Formula  Functional  Remark  Result
non-crystalline Mg$_{0.79}$Sr$_{0.14}$Y$_{0.07}$O$_{1.035}$  ML-hybrid DFT (HSE06)  a learned potential made the glass  predicted gap with tail states 4.32 eV
amorphous Al70Si24Sr6 oxynitride with 15% N  ML-hybrid DFT (HSE06)  a learned potential made the glass  predicted gap with tail states 4.45 eV
amorphous As54Y26Al20 oxynitride with 32% N  ML-DFT (r2SCAN)  a learned potential made the glass  predicted gap with tail states 2.87 eV
amorphous Mg57Al24Si19 oxide  ML-hybrid DFT (HSE06)  a learned potential made the glass  predicted gap with tail states 4.93 eV
amorphous As11Sb16Se73  ML-r²SCAN+D3  a learned potential made the glass  predicted gap without tail states 1.23 eV
non-crystalline S$_{28}$Sb$_{10}$Se$_{9}$Si$_{26}$Te$_{27}$  ML-r²SCAN+D3  a learned potential made the glass  predicted gap without tail states 1.80 eV
non-crystalline Al$_{0.64}$Si$_{0.19}$Ta$_{0.13}$Sc$_{0.04}$O$_{1.725}$  ML-hybrid DFT (HSE06)  a learned potential made the glass  predicted gap with tail states 5.22 eV
non-crystalline As$_{16}$S$_{84}$  ML-hybrid DFT (HSE06)  a learned potential made the glass  predicted gap without tail states 3.00 eV
non-crystalline Si$_{0.76}$Ta$_{0.24}$O$_{x}$N$_{y}$ (N/(N+O) = 0.27)  ML-DFT (r2SCAN)  a learned potential made the glass  predicted gap with tail states 2.48 eV
non-crystalline Si$_{0.64}$Mg$_{0.36}$O$_{x}$N$_{y}$ (N/(N+O) = 0.13)  ML-DFT (r2SCAN)  a learned potential made the glass  predicted gap with tail states 3.67 eV
non-crystalline As$_{8}$Ga$_{16}$Sb$_{10}$Te$_{66}$  ML-hybrid DFT (HSE06)  a learned potential made the glass  predicted gap without tail states 1.29 eV
amorphous As30Sb8S62  ML-r²SCAN+D3  a learned potential made the glass  predicted gap without tail states 2.01 eV